Estimates, from a fitted model

Columns: ML-estimated lattice thermal conductivity κ_L [W/(m K)]; ML-estimated shear modulus [GPa]
AuGaO2 19.8, 63
CuCr<sub>0.59</sub>Ga<sub>0.41</sub>Te<sub>2</sub> 2.47, 21.4
Te0.99Sn0.01 1.18, 15.8
In<sub>2</sub>Ca<sub>5</sub>As<sub>6</sub> (Pbam) 1.52, 30.3
LiCsS 1.35, 14.5
LaNi<sub>0.336</sub>Ru<sub>0.504</sub>Bi<sub>2.04</sub> 1.16, 28.6
Fe<sub>2</sub>HoP<sub>2</sub> 10.3, 83
La<sub>0.356</sub>Nd<sub>0.534</sub>Fe<sub>4</sub>Sb<sub>12.02</sub> 1.20, 56